Task: estimate the ML-r2SCAN+rVV10 result for the (20-1) surface of Na4CuPS6 in C2/m.
Answer: specific surface energy 0.34 J/m^2

Q: What does ML-r²SCAN give for Al2CuC2(001) in P4_2/ncm, #138?
A: The specific surface energy is 1.37 J/m^2.

Q: What does ML-r²SCAN give for Cu2Os5Hf6Li2Sb6(22-1) in C2, #5?
A: The specific surface energy is 1.64 J/m^2.

Task: estimate the ML-r²SCAN result for LaSr7O8(110) in Fm-3m, #225.
Answer: specific surface energy 0.67 J/m^2

Task: estimate the ML-r²SCAN result for V4Sr4O11(112) in P4/mmm, #123.
Answer: specific surface energy 1.20 J/m^2

Q: What does ML-r²SCAN give for HgCu2Ta3(11-20) in P6/mmm, #191?
A: The specific surface energy is 2.00 J/m^2.

Q: What does ML-r²SCAN give for BiAu7Cr(001) in P4mm, #99?
A: The specific surface energy is 0.66 J/m^2.

Q: What does ML-r2SCAN+rVV10 give for the (11-20) surface of Cs15Ac2Au12I6Cl3 in R3m?
A: The specific surface energy is 0.26 J/m^2.

Q: What does ML-r²SCAN give for Ru2Mo2ScC4(01-13) in P-3m1, #164?
A: The specific surface energy is 2.14 J/m^2.

Q: What does ML-r²SCAN give for Y8Ge5Se(211) in I-4, #82?
A: The specific surface energy is 1.12 J/m^2.

Q: What does ML-r²SCAN give for Sn2V4InN3(01-15) in R-3m, #166?
A: The specific surface energy is 0.94 J/m^2.

Q: What does ML-r²SCAN give for ordered LiIn0.5Ga0.5Se2(102) in I-4, #82?
A: The specific surface energy is 0.49 J/m^2.

Task: estimate the ML-r²SCAN result for Pt3Ba4O10(130) in Cmce, #64.
Answer: specific surface energy 0.97 J/m^2

Task: estimate the ML-r²SCAN result for the (001) surface of ErTa2N4 in Pnma.
Answer: specific surface energy 1.64 J/m^2

Task: estimate the ML-r²SCAN result for Mg2GeO4(001) in I-4m2, #119.
Answer: specific surface energy 1.27 J/m^2

Task: estimate the ML-r²SCAN result for Ir4Mg7La3(001) in C2/m, #12.
Answer: specific surface energy 0.94 J/m^2

Q: What does ML-r²SCAN give for double perovskite UCaSr2O6(011)?
A: The specific surface energy is 1.07 J/m^2.

Q: What does ML-r²SCAN give for Co6Gd2Ba2B6Br(104) in Amm2, #38?
A: The specific surface energy is 1.12 J/m^2.

Q: What does ML-r²SCAN give for ordered Ti0.5Zr0.5O2(010) in P2/c, #13?
A: The specific surface energy is 1.12 J/m^2.

Q: What does ML-r²SCAN give for Zn2Hf3YPrB(100) in Pmma, #51?
A: The specific surface energy is 1.49 J/m^2.

Task: estimate the ML-r2SCAN+rVV10 result for K4BN2Cl(0001) in P321, #150.
Answer: specific surface energy 0.27 J/m^2

Q: What does ML-r²SCAN give for Bi2Pa9PO28(010) in P-1, #2?
A: The specific surface energy is 0.73 J/m^2.

Task: estimate the ML-r2SCAN+rVV10 result for the (11-21) surface of Ba3Zn3Te2O4 in P-31m.
Answer: specific surface energy 0.59 J/m^2

Task: estimate the ML-r²SCAN result for InBa3N(110) in Imma, #74.
Answer: specific surface energy 0.40 J/m^2

Q: What does ML-r²SCAN give for Li2TaSbMo2O12(001) in P2_1, #4?
A: The specific surface energy is 0.59 J/m^2.

Task: estimate the ML-r²SCAN result for SnMn4Ti(110) in F-43m, #216.
Answer: specific surface energy 1.47 J/m^2

Q: What does ML-r²SCAN give for TaZrPTe(105) in Imm2, #44?
A: The specific surface energy is 1.44 J/m^2.

Task: estimate the ML-r²SCAN result for Pb4IrCa12(310) in Im-3m, #229.
Answer: specific surface energy 0.65 J/m^2

Q: What does ML-r²SCAN give for the (0001) surface of YZrWOs3 in P63mc?
A: The specific surface energy is 2.51 J/m^2.

Q: What does ML-r²SCAN give for MoTi3N5(110) in Cmcm, #63?
A: The specific surface energy is 1.79 J/m^2.

Q: What does ML-GGA-PBEsol give for ScPtO2(0001) in R-3m, #166?
A: The specific surface energy is 1.52 J/m^2.

Q: What does ML-r²SCAN give for Bi2AcO4I(001) in P4/mmm, #123?
A: The specific surface energy is 0.33 J/m^2.